Properties predicted by machine learning for real and hypothetical materials

According to ML-r²SCAN with hybrid band edges, the interface between a-Ti0.6Hf0.4O2 and GaN (remark: a learned potential made the glass; this method failed a lab check) has an electron barrier of 0.9 eV.

At the ML-r²SCAN with hybrid band edges level, amorphous AlSmO3 on 4H-SiC (remark: a learned potential made the glass; this method failed a lab check; 4f levels left out) shows an electron barrier of 0.7 eV.

At the ML-r²SCAN with hybrid band edges level, the interface between a-Si0.9B0.1O1.19N0.51 and ML MoSe2 (remark: a learned potential made the glass; this method failed a lab check) shows an electron barrier of 2.4 eV.

According to ML-r²SCAN with hybrid band edges, amorphous Zn0.9Ti0.1O1.1 on GaN (remark: a learned potential made the glass; this method failed a lab check) has an electron barrier of -0.4 eV.

At the ML-r²SCAN with hybrid band edges level, amorphous B0.8Si0.2O1.16N0.29 on SiGe3 (remark: a learned potential made the glass; this method failed a lab check) shows an electron barrier of 4.1 eV.

At the ML-r²SCAN with hybrid band edges level, the interface between a-Tm0.8Zn0.2O1.4 and 4H-SiC (remark: a learned potential made the glass; this method failed a lab check; 4f levels left out) shows an electron barrier of -0.3 eV.

According to ML-r²SCAN with hybrid band edges, the interface between a-CaZrO3 and ML MoSe2 (remark: a learned potential made the glass; this method failed a lab check) has an electron barrier of 2.8 eV.

At the ML-r²SCAN with hybrid band edges level, the interface between a-Hf0.9Al0.1O1.95 and InGaSb2 (remark: a learned potential made the glass; this method failed a lab check) shows an electron barrier of 3.0 eV.

According to ML-r²SCAN with hybrid band edges, amorphous Mg1O0.86N0.1 on InGaP2 (remark: a learned potential made the glass; this method failed a lab check) has an electron barrier of 1.0 eV.

At the ML-r²SCAN with hybrid band edges level, the interface between a-Zr0.6Tm0.4O1.8 and GaN (remark: a learned potential made the glass; this method failed a lab check; 4f levels left out) shows an electron barrier of 1.5 eV.

At the ML-r²SCAN with hybrid band edges level, the interface between a-B0.6Zn0.4O0.79N0.34 and GaN (remark: a learned potential made the glass; this method failed a lab check) shows an electron barrier of 2.3 eV.

According to ML-r²SCAN with hybrid band edges, the interface between a-PrYO3 and ML WS2 (remark: a learned potential made the glass; this method failed a lab check; 4f levels left out) has an electron barrier of 3.2 eV.

At the ML-r²SCAN with hybrid band edges level, the interface between a-Hf0.6Y0.4O1.8 and 4H-SiC (remark: a learned potential made the glass; this method failed a lab check) shows an electron barrier of 0.6 eV.

At the ML-r²SCAN with hybrid band edges level, the interface between a-Al0.8B0.2O1.29N0.14 and AlGaAs2 (remark: a learned potential made the glass; this method failed a lab check) shows an electron barrier of 1.6 eV.

According to ML-r²SCAN with hybrid band edges, the interface between a-Ga0.7Al0.3O1.09N0.27 and 4H-SiC (remark: a learned potential made the glass; this method failed a lab check) has an electron barrier of -0.8 eV.

At the ML-r²SCAN with hybrid band edges level, the interface between a-BeHfO3 and SiGe (remark: a learned potential made the glass; this method failed a lab check) shows an electron barrier of 2.4 eV.

At the ML-r²SCAN with hybrid band edges level, the interface between a-Hf0.8Ga0.2O1.9 and ML MoS2 (remark: a learned potential made the glass; this method failed a lab check) shows an electron barrier of 2.1 eV.

According to ML-r²SCAN with hybrid band edges, amorphous Sc0.8Zn0.2O1.02N0.25 on monolayer MoS2 (remark: a learned potential made the glass; this method failed a lab check) has an electron barrier of 2.4 eV.

According to ML-r²SCAN with hybrid band edges, the interface between a-Tm2Ti2O7 and GaAs (remark: a learned potential made the glass; this method failed a lab check; 4f levels left out) has an electron barrier of 1.2 eV.

According to ML-r²SCAN with hybrid band edges, the interface between a-SiO0.44N1.04 and 4H-SiC (remark: a learned potential made the glass; this method failed a lab check) has an electron barrier of 2.0 eV.

At the ML-r²SCAN with hybrid band edges level, the interface between a-LaO1.29N0.14 and SiGe (remark: a learned potential made the glass; this method failed a lab check) shows an electron barrier of 1.6 eV.

According to ML-r²SCAN with hybrid band edges, the interface between a-Zr0.8Sc0.2O1.38N0.35 and GaN (remark: a learned potential made the glass; this method failed a lab check) has an electron barrier of 0.9 eV.

At the ML-r²SCAN with hybrid band edges level, the interface between a-Sc0.6Ta0.4O1.9 and GaN (remark: a learned potential made the glass; this method failed a lab check) shows an electron barrier of 1.6 eV.

According to ML-r²SCAN with hybrid band edges, the interface between a-LaNbO4 and In2AsP (remark: a learned potential made the glass; this method failed a lab check) has an electron barrier of 2.4 eV.

According to ML-r²SCAN with hybrid band edges, the interface between a-La2Si2O7 and Ge7Sn (remark: a learned potential made the glass; this method failed a lab check) has an electron barrier of 3.9 eV.

According to ML-r²SCAN with hybrid band edges, the interface between a-Zr0.8Ta0.2O2.1 and 4H-SiC (remark: a learned potential made the glass; this method failed a lab check) has an electron barrier of 0.3 eV.

At the ML-r²SCAN with hybrid band edges level, the interface between a-Zr0.8Er0.2O1.63N0.18 and ML WSe2 (remark: a learned potential made the glass; this method failed a lab check; 4f levels left out) shows an electron barrier of 1.4 eV.

At the ML-r²SCAN with hybrid band edges level, the interface between a-Zn0.8Al0.2O1.1 and GaN (remark: a learned potential made the glass; this method failed a lab check) shows an electron barrier of 0.0 eV.

According to ML-r²SCAN with hybrid band edges, amorphous Ca0.5La0.5O1.07N0.12 on Si (remark: a learned potential made the glass; this method failed a lab check) has an electron barrier of 1.0 eV.

According to ML-r²SCAN with hybrid band edges, the interface between a-Y0.7Nb0.3O1.8 and GaN (remark: a learned potential made the glass; this method failed a lab check) has an electron barrier of 1.2 eV.

At the ML-r²SCAN with hybrid band edges level, the interface between a-Hf0.8P0.2O1.3 and InAlAs2 (remark: a learned potential made the glass; this method failed a lab check) shows an electron barrier of 1.8 eV.

At the ML-r²SCAN with hybrid band edges level, the interface between a-BaO and Ge (remark: a learned potential made the glass; this method failed a lab check) shows an electron barrier of 1.6 eV.